Rough figures, taken from calculations and perturbed at random

* monoclinic HfO2 [P21/c], Al-on-Hf substitution paired with the Al-on-Hf substitution at nearest-neighbour distance: approximate HSE06 energy gain upon Al_Hf(0) + Al_Hf(0) → Al_Hf–Al_Hf(0) 1.9 eV